Crystal; Space group; System; Functional; Remark; Result
GeSn; P4/nmm; Sn and Ge on each other's sites, charge: 0; ML-r2SCAN+rVV10; -; site-exchange energy for two neighboring atoms 0.21 eV
melt-quenched amorphous Si0.36Mg0.3Y0.24Ti0.1OxNy (N/(N+O) = 0.26); -; -; ML-r2SCAN; a learned potential made the glass; predicted band gap including tail states 2.63 eV